TaPd2Te2 bilayer / ML-r2SCAN+rVV10 (remark: this method failed a lab check) / work of separation 0.374 J/m²
Sb3AsSe6(10-2) (P21/m, no. 11) / ML-r2SCAN+D4 / ionization energy 4.96 eV
RhMgSm(0001) (P-62m, no. 189) / ML-DFT-r2SCAN / specific surface energy 1.22 J/m²
Ge2OI2 (R-3m, no. 166), hydrogen interstitial (H_i) / an ML model of the study of a defect (r2SCAN+rVV10, against HSE06's band edges) (remark: further charges may be stable) / ΔH_f of the defect at E_F = E_VBM + E_g/2 in its most favorable growth limit 1.39 eV
amorphous silicon aluminum oxynitride (Al/(Si+Al) = 0.45, N/(N+O) = 0.27) / ML-DFT-HSE06 (remark: a learned potential made the glass) / predicted electronic gap counting tail states 4.58 eV
Mn11Ta4O21 (P-3c1) / ML-r2SCAN+U / effective mass of electrons 1.10 m_e
IrThSb (F-43m, no. 216) / ML-DFT-HSE06 / predicted band gap 0.96 eV
film of Ca (111) on TiO2-terminated BaTiO3 (001) / ML-r2SCAN+rVV10 with HSE06 band edges / n-type barrier height -0.21 eV
Ti3PO(111) (Cmcm, no. 63) / ML-DFT-r2SCAN / OOH adsorption energy using the regularized-restored SCAN (r²SCAN) functional 1.60 eV
MoOBr2 (Immm) / ML-DFT-r2SCAN / predicted band gap 0.00 eV
film of Os (0001) on B2O3 (01−11) / ML-r2SCAN+rVV10 with HSE06 band edges / n-type barrier height 3.66 eV
Bi (R-3m, no. 166), dilute Si dopant / ML-r2SCAN+rVV10 / ΔH_sol (elemental solute reference) 1.23 eV
YCsO2 (R-3c, no. 167) / ML-DFT-r2SCAN / effective hole mass 2.21 m_e
amorphous Ti0.5Hf0.3Al0.2O1.9 / ML-r2SCAN+rVV10 (remark: a learned potential made the glass) / Young's modulus E 138 GPa
Ga2BaSe4 (I422, no. 97), indium-for-selenium substitution (InSe) / ML-DFT-HSE06 (remark: further charges may be stable) / (0/+) CTL above the VBM 1.96 eV
cubic LaAlO3 (110) grown on ThCl4 (101) / ML-r2SCAN+rVV10 with HSE06 band edges / valence band discontinuity ΔE_v (positive if higher in LaAlO3) 0.29 eV
Zr11C8(101) (C2/m, no. 12) / ML-DFT (LDA) / specific surface energy 2.09 J/m²
IrSrO3 (Cmcm, no. 63), Sr_i migration, path: the easiest / ML-r2SCAN on a learned potential's paths / E_m 1.23 eV
Mg8Ge8Sb15As (C2, no. 5) / ML-HSEsol / predicted band gap 0.97 eV
Al3HfY5Si6(100) (Imm2, no. 44) / ML-DFT-r2SCAN / work function φ 3.96 eV
Nb2Ca3O8 (R-3m, no. 166) / ML-DFT-r2SCAN / low-frequency dielectric constant 15.4
junction between In0.375Ga0.625As0.875Sb0.125 and In0.5625Ga0.4375As0.5625P0.4375 on a (001) In0.75Al0.25As substrate / ML-HSE06+SOC (remark: this method failed a lab check) / conduction band discontinuity ΔE_c (positive if higher in In0.5625Ga0.4375As0.5625P0.4375) 0.19 eV
CdCu2SiTeS3 (Cm, no. 8), tellurium vacancy defect (VTe), under the most favorable growth conditions for the defect / ML-r2SCAN with HSE06 band edges (remark: further charges may be stable) / formation energy (E_F = E_g/2) 1.57 eV
GaIr2Ba2(100) (C2/c, no. 15) / ML-DFT-r2SCAN / work function φ 2.33 eV